Q: What does ML-r2SCAN meta-GGA give for Ag2F8LiNa [I422]?
A: The m_e* is 4.0 mₑ.

Q: What does ML-HSE06 hybrid DFT give for Sn2C3N6H6Br2 [P2_1/m]?
A: The estimated VBM–CBM gap is 3.79 eV.

Q: What does ML-r2SCAN+rVV10 give for amorphous C25H25N10S40 (2.372 g/cc) (remark: a learned potential made the glass)?
A: The per-atom formation energy is 0.04 eV atom⁻¹.

Task: estimate the ML-r2SCAN meta-GGA result for Zn/As site exchange in As2Se6Zn [Pc] (charge: 0).
Answer: defect formation energy E_form of a closely spaced antisite pair 1.14 eV

Task: estimate the ML-r2SCAN+rVV10 result for amorphous Sb71Si29 oxide (remark: a learned potential made the glass).
Answer: density 4.72 g/cm³

Q: What does ML-r2SCAN+rVV10 with HSE06 band edges give for a film of TiNiSn(110) [F-43m] on KLaS2(10-11) [R-3m]?
A: The valence band offset E_v(TiNiSn) − E_v(KLaS2) is 2.21 eV.

Q: What does ML-r2SCAN+rVV10 give for the (011) face of Br5Ca5Cl2I3 [Pnnm]?
A: The surface energy is 0.29 J m⁻².

Q: What does ML-r2SCAN meta-GGA give for the (001) face of As5Ba2La2Nb [I4/mmm]?
A: The vacuum work function is 2.92 eV.

Q: What does ML-r2SCAN meta-GGA give for Cl/O site exchange in ClDyMoO3 [Pnma] (charge: 0)?
A: The defect formation energy E_form of a closely spaced antisite pair is 3.04 eV.

Task: estimate the ML-r2SCAN meta-GGA result for C8H10CuNS [R3].
Answer: shear elastic modulus 5.3 GPa

Q: What does ML-r2SCAN meta-GGA give for O8P2RuTl [R-3]?
A: The ΔE_f is -1.81 eV atom⁻¹.

Q: What does ML-r2SCAN+rVV10 with HSE06 band edges give for the Fe(110)–LaScO3(100) interface?
A: The Schottky barrier Φ_n is 1.88 eV.

Task: estimate the ML-r2SCAN meta-GGA result for Be in Al at 750 K.
Answer: segregation free energy at grain boundaries (ΔF_seg) -0.37 eV

Q: What does ML-r2SCAN meta-GGA give for amorphous SiO2/HfO2 with a mixed-oxide dipole layer (75% W, 25% P) (remark: a learned potential made the glass; this method failed a lab check; the HfO2 is largely crystalline)?
A: The V_th shift is -0.269 V.

Q: What does ML-r2SCAN+rVV10 give for amorphous Ge12P18Se70 (remark: a learned potential made the glass)?
A: The per-atom formation energy is -0.05 eV atom⁻¹.

Q: What does ML-r2SCAN+rVV10 give for BiLiS2 [R-3]?
A: The orientation-averaged linear expansion coefficient α(300 K) is 24.1 ppm/K.

Task: estimate the ML-r2SCAN meta-GGA result for Ag2Au2Zn [Cmc2_1].
Answer: Drude plasma frequency 6.59 eV

Task: estimate the ML-r2SCAN meta-GGA result for Sr3Zn2Co9Ag [P1].
Answer: estimated VBM–CBM gap 0.00 eV

Task: estimate the ML-r2SCAN meta-GGA result for AsCuPSn [R3m] (remark: without LO-TO splitting).
Answer: highest phonon wavenumber at q = 0 (without LO–TO splitting) 319 1/cm

Task: estimate the ML-r2SCAN meta-GGA result for GaNiV2 [P4/mmm].
Answer: Drude plasma frequency 3.94 eV

Q: What does ML-r2SCAN meta-GGA give for Ca2Pd3CuP4 [P-4m2]?
A: The ΔE_f is -0.79 eV atom⁻¹.

Task: estimate the ML-r2SCAN meta-GGA result for Ge2O6SrZn [C2/c].
Answer: ΔE_f -2.14 eV atom⁻¹

Task: estimate the ML-r2SCAN with HSE06 band edges result for an interstitial H atom (H(i)) in changchengite (BiIrS) (remark: further charges may be stable).
Answer: (+/0) level relative to the valence band maximum 1.34 eV

Task: estimate the ML-DD-RSH-CAM result for a Co-for-Cd substitution (Co(Cd)) in Cd3S4Zn [P-43m] (remark: further charges may be stable).
Answer: (+/0) level relative to the valence band maximum 0.52 eV

Q: What does ML-r2SCAN meta-GGA give for CaS5Zn4 [P3m1]?
A: The electronic dielectric constant is 5.15.

Task: estimate the ML-r2SCAN meta-GGA result for AsO8SSeTl [P2_1/c].
Answer: ΔE_f -1.14 eV atom⁻¹

Q: What does ML-r2SCAN+rVV10 give for a CuI(110) [F-43m]/GdNbO4(110) [C2/c] stack (remark: this method failed a lab check)?
A: The work of separation W_sep is 0.47 J m⁻².

Q: What does ML-r2SCAN+rVV10 with HSE06 band edges give for Co2AlSi2(0001) [P-3m1] deposited on CsICl2(01-12) [R-3m] (remark: this method failed a lab check)?
A: The Schottky barrier Φ_n is 1.83 eV.

Task: estimate the ML-r2SCAN meta-GGA result for the OsB2/Si(111) interface, with W segregated at the interface.
Answer: interfacial energy per unit area (γ_int) 1.13 J m⁻²

Task: estimate the ML-r2SCAN meta-GGA result for Hf2Zr2Tl2C3 [P-3m1].
Answer: ΔE_f -0.77 eV atom⁻¹

Q: What does ML-r2SCAN meta-GGA give for Ba3O9Pu2Zn [P-3m1]?
A: The ε_s is 24.5.

Task: estimate the ML-r2SCAN with HSE06 band edges result for a C-for-P substitution (C(P)) in AlGa3P4 [P-43m] (remark: further charges may be stable).
Answer: (0/−) level relative to the valence band maximum 0.05 eV